Surrogate-model predictions

ML-predicted HSE06 predicts that the nearest-neighbour configuration of N at an interstitial site and Sn on the Al sublattice in θ-Al2O3 has a fixed-charge binding energy (q = +1) of 0.02 eV.